Surrogate-model predictions for possibly hypothetical materials:

* ZnTe(100)/Ge(100) heterojunction, lattice match 3: ML-r2SCAN+rVV10 with HSE06 band edges E$_{v}$(ZnTe) - E$_{v}$(Ge) -0.84 eV
* Y$_{2}$GeO$_{5}$(10-1)/CsO(011) heterojunction: ML-r2SCAN+rVV10 with HSE06 band edges E$_{v}$(Y$_{2}$GeO$_{5}$) - E$_{v}$(CsO) -3.75 eV
* MgAs$_{4}$(100)/Rb$_{2}$SnCl$_{6}$(110) heterojunction: ML-r2SCAN+rVV10 with HSE06 band edges E$_{v}$(MgAs$_{4}$) - E$_{v}$(Rb$_{2}$SnCl$_{6}$) 3.12 eV
* Cu$_{2}$HgSiTe$_{4}$(001)/InGaP$_{2}$(100) [zincblende (110)] heterojunction: ML-r2SCAN+rVV10 with HSE06 band edges E$_{v}$(Cu$_{2}$HgSiTe$_{4}$) - E$_{v}$(InGaP$_{2}$) 0.56 eV